a film of Zn3Au on a-HfO2 was studied in ML-r2SCAN meta-GGA (remark: a learned potential made the glass), where its unrelaxed work of adhesion equals 0.98 J/m2.
Within ML-r2SCAN meta-GGA, Sc4Fe2Ge6Pt3 in P42/mmc is found to have an estimated E_g of 0.00 eV.
Within ML-r²SCAN+rVV10 with HSE06 band edges, the ZnAl2O4 (001)/Os (0001) interface is found to have a φ_Bn of 2.87 eV.
Zn4MnSe5 in I-4 was studied in ML-r2SCAN meta-GGA, where its low-frequency dielectric constant equals 9.3.